Surrogate-model predictions

compound & functional & remark & work of separation [J/m²] \\
\hline
tetragonal AgLaOS(001) on cubic Ge(110) & ML-estimated r2SCAN+rVV10 & - & 1.23 \\
orthorhombic Sr$_2$PdO$_3$(001) on cubic CaF$_2$(110) & ML-estimated r2SCAN+rVV10 & - & 1.26 \\
VSi-terminated A15-structured V$_3$Si(001)–Sb(0001) interface & ML-estimated r2SCAN+rVV10 & this method has passed no lab check, and failed one on pairs that react & 2.19 \\
orthorhombic ScGe(010) on orthorhombic YGe$_3$(010) & ML-estimated r2SCAN+rVV10 & - & 2.63 \\
orthorhombic IrSi(011) on tetragonal Hf$_2$Si(101) & ML-estimated r2SCAN+rVV10 & - & 3.52 \\
Cu3Au-type HfIr$_3$(110) on orthorhombic Sb$_2$S$_3$(100) & ML-estimated r2SCAN+rVV10 & this method failed a lab check: work of separation & 2.61 \\
cubic Co$_2$MnSi(110) on hexagonal InGaO$_3$(11-20) & ML-estimated r2SCAN+rVV10 & this method failed a lab check: work of separation & 1.8 \\
t-HfO$_2$(100) on orthorhombic Sr$_2$PdO$_3$(001) & ML-estimated r2SCAN+rVV10 & - & 1.78 \\
bct In(101) on PuBr3-type DyCl$_3$(010) & ML-estimated r2SCAN+rVV10 & this method failed a lab check: work of separation & 0.38 \\
cubic CoAl(100) on L21 Co$_2$FeSi(111) & ML-estimated r2SCAN+rVV10 & - & 5.84 \\
I4/mmm TiH2(101) on R-3c LaAlO3(10-11) & ML-estimated r2SCAN+rVV10 & this method failed a lab check: work of separation & 0.87 \\
cubic BaMoO$_3$(100) on cubic MgAl$_2$O$_4$(100) & ML-estimated r2SCAN+rVV10 & this method failed a lab check: work of separation & 2.21 \\
trigonal Hf$_2$N$_2$S(0001) on rhombohedral BiAlO$_3$(11-20) & ML-estimated r2SCAN+rVV10 & - & 1.51 \\
Co2Si-structured Ni$_2$Si(210)–Ir(111) interface & ML-estimated r2SCAN+rVV10 & this method has passed no lab check, and failed one on pairs that react & 4.37 \\
D8m W$_5$Si$_3$(100) on B1 KI(100) & ML-estimated r2SCAN+rVV10 & this method failed a lab check: work of separation & 0.64 \\
P-3m1 Co2AlSi2(0001) on I4/mcm W5Si3(110) & ML-estimated r2SCAN+rVV10 & - & 3.64 \\
cubic NbO(100) on cubic YB$_6$(111) & ML-estimated r2SCAN+rVV10 & - & 2.86 \\
tetragonal Pd$_4$Se(100) on loellingite FeAs$_2$(010) & ML-estimated r2SCAN+rVV10 & this method failed a lab check: work of separation & 2.91 \\
Fm-3m ThN(100) on P63/mmc NbSe2(0001) & ML-estimated r2SCAN+rVV10 & - & 2.35 \\
trigonal boria-structured B$_2$O$_3$(01−11)–Pb(001) interface & ML-estimated r2SCAN+rVV10 & this method failed a lab check: a work of adhesion's change between two substrates & 0.26 \\
β-Ta$_2$N(10-10) on hexagonal Pm(0001) & ML-estimated r2SCAN+rVV10 & - & 2.97 \\
P63/mmc Ti2GaC(0001) on P63/mcm Ti5Si3(10-10) & ML-estimated r2SCAN+rVV10 & - & 4.51 \\
Fd-3m LaPt2(110) on Cmcm ScSi(111) & ML-estimated r2SCAN+rVV10 & - & 2.65 \\
face-centered cubic Ag(110) on hexagonal TaSi$_2$(10-10) & ML-estimated r2SCAN+rVV10 & - & 2.32 \\